All results below come from a machine-learned surrogate that estimates what the named method would give; none is a calculation or measurement. Some random noise has been added.

Method: ML-predicted r2SCAN; property: interface segregation energy (referenced to the dopant inside the semiconductor, negative if the best interface site attracts it); structure: the In_Si substitutional defect at the interface between amorphous Si0.7Ge0.3O2 and Si(001) (remark: an idealized interface; a learned potential made the glass); value: -0.7 eV.
The ML-predicted r2SCAN result for the solute segregation energy (energy with the dopant at its preferred interface site less that with it in the semiconductor) of Pd at an interstitial site at the junction of Cd and Si(111) (remark: an idealized interface) is about -1.8 eV.
The dopant segregation energy (positive if the dopant prefers the semiconductor interior to every interface site) for the TiIr/Si(001) heterointerface hosting the W_i defect (remark: an idealized interface), according to ML-predicted r2SCAN, is -2.8 eV.
At the ML-predicted r2SCAN level, the best-site segregation energy (interface minus semiconductor interior) for the Sb-on-Ge substitution at the boundary between Ge(001) and a film of ZrSi (remark: an idealized interface) is about -1.1 eV.
System: C at a site normally held by Ge in the interfacial region of Ti5Ge3/Ge(001) (remark: an idealized interface); functional: ML-predicted r2SCAN; solute segregation energy (energy with the dopant at its preferred interface site less that with it in the semiconductor): -2.96 eV.
If you need the segregation energy for Mn at an interstitial site placed at the Lu5Si3-on-Si(001) interface (remark: an idealized interface), ML-predicted r2SCAN gives -2.02 eV.
For reference, the ML-predicted r2SCAN bulk-to-interface transfer energy (dopant energy at the best interface site minus that in the semiconductor) for Co at an interstitial site at the junction of amorphous Sc0.9Si0.1O1.55 and Ge(001) (remark: an idealized interface; a learned potential made the glass) is -1.1 eV.
The value we adopt for the ML-predicted r2SCAN energy of segregation (dopant at the optimal interface site minus dopant in the semiconductor) of the Sc_i defect at the interface of Si(111) with an overlayer of VIr (remark: an idealized interface) is about -3.14 eV.
The ML-predicted r2SCAN result for the best-site segregation energy of the Hf5Ge3/Si(111) heterointerface hosting a substitutional S atom (remark: an idealized interface) is -3.3 eV.
At the ML-predicted r2SCAN level, the segregation energy (final minus initial energy as the dopant leaves the semiconductor interior for the best interface site) for S at a site normally held by Si at the Si(110) face beneath a layer of Cr3Si (remark: an idealized interface) is about -2.3 eV.
In ML-predicted r2SCAN, the best-site segregation energy (interface minus semiconductor interior) associated with a single Pt interstitial at the interface that Si(001) forms with amorphous Al0.6Si0.4O1.7 (remark: an idealized interface; a learned potential made the glass) is -0.9 eV.
In the ML-predicted r2SCAN description of an interstitial Ru atom at the plane of contact between Ir (fcc) and Si(001) (remark: an idealized interface), the interfacial segregation energy is -2.2 eV.
With ML-predicted r2SCAN, the segregation energy per atom (most stable interface position minus a position inside the semiconductor) for Se substituting for Si at the Si(001) face beneath a layer of Ta2AlC (remark: an idealized interface) is -2.0 eV.
We report the ML-predicted r2SCAN interfacial segregation energy (energy at the preferred interface site, taking the semiconductor interior as zero) for an interface between Yb and Si(111) containing the Zn-on-Si substitution (remark: an idealized interface) as -1.21 eV.
The value we adopt for the ML-predicted r2SCAN segregation energy (final minus initial energy as the dopant leaves the semiconductor interior for the best interface site) of an interface between Pt2Si (ThH2 type) and Si(111) containing S occupying one Si site (remark: an idealized interface) is -1.3 eV.
The segregation energy per dopant atom obtained with ML-predicted r2SCAN for Zn on the Ge sublattice at the Ge(001) face beneath a layer of ZrGe2 (remark: an idealized interface) is -1.04 eV.
For the segregation energy per atom (most stable interface position minus a position inside the semiconductor) of Sn on Si(111) with a substitutional In atom at the interface (remark: an idealized interface), ML-predicted r2SCAN yields -1.4 eV.
ML-predicted r2SCAN | the N interstitial at the junction of alpha-FeSi2 and Si(001) (remark: an idealized interface) | segregation energy (dopant energy at the best interface site minus that inside the semiconductor) | -1.2 eV
